Surrogate-model predictions

crystal & functional & remark & ideal work of separation [J/m^2] \\
\hline
Tl(0001) on CaCO3(10−14) (calcite structure) & ML-estimated r²SCAN+rVV10 & this method failed a lab check: a work of adhesion's change between two substrates & 0.4 \\
VNi$_3$(001) grown on Sr$_4$As$_2$O(001) & ML-estimated r²SCAN+rVV10 & this method failed a lab check: work of separation & 1.53 \\
Ru(10$\bar{1}$1) grown on SrZnF$_4$(101) & ML-estimated r²SCAN+rVV10 & this method failed a lab check: work of separation & 1.12 \\
Bi(0001) grown on Ba$_5$Ta$_4$O$_{15}$(0001) & ML-estimated r²SCAN+rVV10 & this method failed a lab check: work of separation & 0.31 \\
Nb$_3$Au(111) grown on SrH$_2$(001) & ML-estimated r²SCAN+rVV10 & this method failed a lab check: work of separation & 1.83 \\
PdSb$_2$(110) grown on Lu(0001) & ML-estimated r²SCAN+rVV10 & - & 3.06 \\
Ta$_2$Si(101) grown on Pt(100) & ML-estimated r²SCAN+rVV10 & - & 5.56 \\
Ta(110) grown on TaP(103) & ML-estimated r²SCAN+rVV10 & - & 4.36 \\
orthorhombic CaSnO$_3$(100) grown on MgSc$_2$S$_4$(110) & ML-estimated r²SCAN+rVV10 & - & 1.12 \\
Ni$_3$Si(100) grown on Er(10$\bar{1}$0) & ML-estimated r²SCAN+rVV10 & - & 4.07 \\
Ba$_3$SiO$_5$(001) grown on SrO(100) & ML-estimated r²SCAN+rVV10 & - & 0.66 \\
InGaSb$_2$(112) [zincblende (110)] grown on ZnF$_2$(100) & ML-estimated r²SCAN+rVV10 & - & 0.57 \\
I4/mmm NbGa3(112) on P-3m1 CaCd2P2(0001) & ML-estimated r²SCAN+rVV10 & this method failed a lab check: work of separation & 1.25 \\
ScGe(001) grown on LaNbO$_4$(010) & ML-estimated r²SCAN+rVV10 & this method failed a lab check: work of separation & 1.25 \\
Co$_2$FeAl(110) grown on ScPt$_3$(111) & ML-estimated r²SCAN+rVV10 & - & 3.9 \\
HfMo$_2$(100) grown on Cr$_3$C$_2$(001) & ML-estimated r²SCAN+rVV10 & - & 5.24 \\